These calculated values have been blurred a little, so none is exact

Calculations on O on C's site next to Ti on Si's site in 4H-SiC (P63mc) with approximate HSE06 yield a donor ionization energy (0/1+) of 0.43 eV.
Calculations on a H(i) center in HfZrO4 (Pc) (an ordered alloy) with approximate HSE06 yield a (1-/1+) defect level below the bottom of the conduction band of 1.61 eV.
Calculations on the (Mg(Al) + Hf(Al)) complex in corundum (Al2O3) with approximate HSE06 yield a (2-/1-) defect level below the bottom of the conduction band of 0.13 eV.
With approximate HSE06, we obtain for the (Cu(i) + Sr(Hf)) complex in monoclinic HfO2 (P21/c) a (1+/2+) defect level below the bottom of the conduction band of 4.95 eV.